Surrogate-model predictions

Task: estimate the ML-estimated r2SCAN+rVV10 result for LaGa₂(0001) (P6/mmm) deposited on MoO₂(100) (P4₂/mnm).
Answer: work of separation 2.82 J/m²

Q: What does ML-estimated r2SCAN+rVV10 give for GeO₂(110) (P4₂/mnm) deposited on InGaAs₂(100) (P-4m2) [zincblende (110)]?
A: The work of separation is 0.69 J/m².

Task: estimate the ML-estimated r2SCAN+rVV10 result for the interface between Tl(0001) and Si₃N₄(10−10) (β-silicon nitride structure) (remark: this method failed its lab check).
Answer: work of separation 0.81 J/m²

Task: estimate the ML-estimated r2SCAN+rVV10 result for TiSb₂(101) (I4/mcm) deposited on ErSb(100) (Fm-3m).
Answer: work of separation 1.04 J/m²

Q: What does ML-estimated r2SCAN+rVV10 give for ScPd₃(100) (Pm-3m) deposited on Ni(111) (Fm-3m)?
A: The work of separation is 3.94 J/m².

Task: estimate the ML-estimated r2SCAN+rVV10 result for Pnnm NiSb2(101) on Im-3m Cr(110).
Answer: work of separation 2.57 J/m²

Q: What does ML-estimated r2SCAN+rVV10 give for LaNi₂(100) (Fd-3m) deposited on TaN(100) (Fm-3m)?
A: The work of separation is 2.07 J/m².

Task: estimate the ML-estimated r2SCAN+rVV10 result for PdHg(110) (P4/mmm) deposited on RhTe(10-11) (P6₃/mmc).
Answer: work of separation 1.77 J/m²

Q: What does ML-estimated r2SCAN+rVV10 give for Lu(0001) (P6₃/mmc) deposited on Zr₅Te₄(100) (I4/m)?
A: The work of separation is 1.44 J/m².

Q: What does ML-estimated r2SCAN+rVV10 give for Fe₃Al₂Si₄(001) (Cmcm) deposited on Li(100) (Im-3m)?
A: The work of separation is 2.3 J/m².

Task: estimate the ML-estimated r2SCAN+rVV10 result for Ru(0001) (P6₃/mmc) deposited on Zn₂PN₃(100) (Cmc2₁) (remark: this method failed a lab check: work of separation).
Answer: work of separation 1.88 J/m²

Q: What does ML-estimated r2SCAN+rVV10 give for In(001) (I4/mmm) deposited on CaWO₄(101) (I4₁/a) (remark: this method failed a lab check: work of separation)?
A: The work of separation is 0.44 J/m².

Task: estimate the ML-estimated r2SCAN+rVV10 result for P6/mmm LaZn5(11-21) on Pmn21 AgCd2GaS4(100) (remark: this method failed a lab check: work of separation).
Answer: work of separation 1.53 J/m²

Task: estimate the ML-estimated r2SCAN+rVV10 result for GaN(11-20) (P6₃mc) deposited on CsAgO(110) (I4/m).
Answer: work of separation 0.55 J/m²

Q: What does ML-estimated r2SCAN+rVV10 give for Co₂FeAl(100) (Fm-3m) deposited on ScPt(111) (Pm-3m)?
A: The work of separation is 3.5 J/m².

Task: estimate the ML-estimated r2SCAN+rVV10 result for Pnnm OsP2(001) on P63/mmc ScAl3C3(0001).
Answer: work of separation 1.9 J/m²

Q: What does ML-estimated r2SCAN+rVV10 give for Nb₄N₅(100) (I4/m) deposited on SrAgP(10-10) (P6₃/mmc) (remark: this method failed a lab check: work of separation)?
A: The work of separation is 1.09 J/m².

Task: estimate the ML-estimated r2SCAN+rVV10 result for Cu₂S(100) (P4₃2₁2) deposited on CuGaSe₂(110) (I-42d).
Answer: work of separation 0.55 J/m²

Q: What does ML-estimated r2SCAN+rVV10 give for P-6m2 GaSe(0001) on R-3m RbTbSe2(10-11)?
A: The work of separation is 0.19 J/m².

Task: estimate the ML-estimated r2SCAN+rVV10 result for Co₂Si(001) (Pnma) deposited on Sm₂O₂S(01-11) (P-3m1) (remark: this method failed a lab check: work of separation).
Answer: work of separation 1.35 J/m²

Q: What does ML-estimated r2SCAN+rVV10 give for the interface between Ce(001) and SrVO₃(110) (cubic perovskite structure) (remark: this method has passed no lab check, and failed one on pairs that react)?
A: The work of separation is 2.75 J/m².

Q: What does ML-estimated r2SCAN+rVV10 give for PbTe(110) (Fm-3m) deposited on Ag₂GeO₃(011) (P2₁2₁2₁)?
A: The work of separation is 1.39 J/m².

Task: estimate the ML-estimated r2SCAN+rVV10 result for the interface between Ti(0001) and Ta₃N₅(110) (pseudobrookite structure) (remark: this method failed its lab check).
Answer: work of separation 4.07 J/m²

Task: estimate the ML-estimated r2SCAN+rVV10 result for Ta₅Ge₃(110) (I4/mcm) deposited on Nb₃Pt(110) (Pm-3n).
Answer: work of separation 5.15 J/m²

Q: What does ML-estimated r2SCAN+rVV10 give for Hf₃AlN(001) (Cmcm) deposited on LaH₂(110) (Fm-3m)?
A: The work of separation is 1.9 J/m².

Q: What does ML-estimated r2SCAN+rVV10 give for Fm-3m ScS(100) on P42/mnm RuO2(100)?
A: The work of separation is 3.11 J/m².

Task: estimate the ML-estimated r2SCAN+rVV10 result for Ti₂AlC(0001) (P6₃/mmc) deposited on In₆WO₁₂(0001) (R-3) (remark: this method failed a lab check: work of separation).
Answer: work of separation 4.12 J/m²

Task: estimate the ML-estimated r2SCAN+rVV10 result for P21/c Ca3WO6(001) on C2/m Al2O3(100).
Answer: work of separation 1.45 J/m²

Task: estimate the ML-estimated r2SCAN+rVV10 result for P4/mmm TiAlN2(110) [rock salt (100)] on Cmcm FeAl6(100).
Answer: work of separation 1.77 J/m²

Q: What does ML-estimated r2SCAN+rVV10 give for Mo₃Si(111) (Pm-3n) deposited on RbSmO₂(0001) (R-3m) (remark: this method failed a lab check: work of separation)?
A: The work of separation is 0.58 J/m².

Q: What does ML-estimated r2SCAN+rVV10 give for ZrW₂(100) (Fd-3m) deposited on TaIrTe₄(001) (Pmn2₁)?
A: The work of separation is 1.79 J/m².

Task: estimate the ML-estimated r2SCAN+rVV10 result for BaSiF₆(10-10) (R-3m) deposited on PtS(001) (P4₂/mmc).
Answer: work of separation 0.37 J/m²